Compound, Space group, Theory, Vibrational free energy (298 K) [meV/atom]
SrGaP, Pnma, ML-r²SCAN+rVV10, -24